Estimates for ideal, clean interfaces

crystal, functional, remark, W_sep [J m-2]
Pm-3m TbMg(100) on Pnma TiSi(001), estimated r²SCAN+rVV10, -, 2.63
cubic FeNi3 (110) grown on TiSi2 (010) [Cmcm], estimated r²SCAN+rVV10, -, 5.02
tetragonal CuAu (001) grown on tetragonal SnF4 (001), estimated r²SCAN+rVV10, this method failed a lab check: work of separation, 0.72
hexagonal SrAg5 (11-21) grown on tetragonal Nb3B2 (100), estimated r²SCAN+rVV10, -, 2.45